Approximate values from a learned model for known or invented materials

| crystal | space group | case | theory | result |
|---|---|---|---|---|
| cubic Ta2YRe | Fm-3m, cubic | (110) face | ML-RPBE | adsorption energy of N by RPBE -2.33 eV |
| RbTlSe | P3m1 | (10-10) surface | an ML model of the study of adsorption in HSE06+D4 (starting from r²SCAN+rVV10's structures) | adsorption energy of CO by HSE06+D4 -0.28 eV |
| tetragonal Ni2Pt2SnSi | P4mm, tetragonal | (100) face | ML-r2SCAN | adsorption energy of F by r2SCAN -0.80 eV |
| orthorhombic MgCd2C6 | Pnnm, orthorhombic | (101) face | ML-r2SCAN | adsorption energy of CO by r2SCAN -0.61 eV |
| orthorhombic YPdAl | Cmcm, orthorhombic | (130) face | an ML model of the study of adsorption in HSE06 (starting from r²SCAN's structures) | adsorption energy of C by HSE06 2.41 eV |
| orthorhombic BaCo4Si | Cmmm, orthorhombic | (110) face | ML-r2SCAN | adsorption energy of NH2 by r2SCAN -0.94 eV |
| monoclinic Co2GaAs | P2_1, monoclinic | (100) face | an ML model of the study of adsorption in HSE06+D4 (starting from r²SCAN+rVV10's structures) | adsorption energy of C by HSE06+D4 2.87 eV |
| V3N | Cmc21 | (100) surface | ML-RPBE | adsorption energy of O by RPBE -2.58 eV |
| hexagonal Co2SeC | P6_3/mmc, hexagonal | (0001) face | ML-RPBE | adsorption energy of O by RPBE 1.25 eV |
| tetragonal BeZn2P2 | P4_2/nmc, tetragonal | (100) face | ML-RPBE | adsorption energy of C by RPBE 3.80 eV |
| Mg6Ag2In | Immm | (100) surface | ML-BEEF-vdW, on RPBE's structures | adsorption energy of H by BEEF-vdW -0.13 eV |
| HfTi2O6 | C2/c | (100) surface | an ML model of the study of adsorption in HSE06+D4 (starting from r²SCAN's structures) | adsorption energy of H by HSE06+D4 0.16 eV |
| Mn2Co3B8W3 | P4/mmm | (110) surface | ML-RPBE | adsorption energy of N by RPBE -0.87 eV |
| orthorhombic Ca2SnO4 | Pmc2_1, orthorhombic | (010) face | ML-r2SCAN | adsorption energy of H by r2SCAN -0.08 eV |
| cubic YZn | Pm-3m, cubic | (111) face | ML-r2SCAN | adsorption energy of S by r2SCAN -3.58 eV |
| Ti8AlGe2 | C2/m | (001) surface | an ML model of the study of adsorption in HSE06+D4 (starting from r²SCAN's structures) | adsorption energy of O by HSE06+D4 -3.40 eV |
| tetragonal WRh2Pt | I4/mmm, tetragonal | (112) face | ML-RPBE | adsorption energy of N by RPBE -0.64 eV |
| rhombohedral InSnTe | R-3m, rhombohedral | (0001) face | an ML model of the study of adsorption in HSE06+D4 (starting from r²SCAN+rVV10's structures) | adsorption energy of S by HSE06+D4 1.29 eV |
| YRhC2 | Amm2 | (113) surface | an ML model of the study of adsorption in HSE06+D4 (starting from r²SCAN's structures) | adsorption energy of H by HSE06+D4 -1.18 eV |
| Ca2Pt4ZnGe3 | P-4m2 | (001) surface | ML-RPBE | adsorption energy of H by RPBE -0.08 eV |
| Sc5C4Si10 | P4/mbm | (110) surface | ML-BEEF-vdW, on RPBE's structures | adsorption energy of CO by BEEF-vdW -1.57 eV |
| LaMoAl | Amm2 | (100) surface | an ML model of the study of adsorption in HSE06 (starting from r²SCAN's structures) | adsorption energy of O by HSE06 -2.24 eV |
| trigonal Hf2ZrNi9 | P-3m1, trigonal | (10-12) face | ML-r2SCAN | adsorption energy of O by r2SCAN -1.72 eV |
| MgPt7In2P2 | I4/mmm | (110) surface | ML-RPBE | adsorption energy of N by RPBE 0.67 eV |
| tetragonal LaScTa4P4 | P4mm, tetragonal | (110) face | an ML model of the study of adsorption in HSE06 (starting from r²SCAN's structures) | adsorption energy of NH3 by HSE06 -1.30 eV |
| tetragonal Pt4Cu5 | I4/mmm, tetragonal | (112) face | an ML model of the study of adsorption in HSE06+D4 (starting from r²SCAN's structures) | adsorption energy of H by HSE06+D4 -0.82 eV |
| tetragonal BaCu6Zn2 | P4/mmm, tetragonal | (100) face | an ML model of the study of adsorption in HSE06+D4 (starting from r²SCAN's structures) | adsorption energy of HCOO by HSE06+D4 -2.99 eV |
| HfNbC2 | C2/m | (001) surface | ML-RPBE | adsorption energy of O by RPBE -0.33 eV |
| monoclinic Al3In3As8P2 | P2_1, monoclinic | (101) face | ML-RPBE | adsorption energy of C by RPBE 3.76 eV |
| ZrCuSi | Pnma | (011) surface | ML-BEEF-vdW, on RPBE's structures | adsorption energy of O by BEEF-vdW -2.15 eV |
| tetragonal KRh2Sb2 | P4/nmm, tetragonal | (001) face | ML-r2SCAN | adsorption energy of H by r2SCAN 0.00 eV |
| monoclinic MgPt4P6 | C2/c, monoclinic | (113) face | ML-r2SCAN | adsorption energy of CO by r2SCAN -1.51 eV |